Within ML-r²SCAN, Al at infinite dilution in indium [I4/mmm, No. 139] is found to have an impurity solution energy relative to its pure element of 0.55 eV.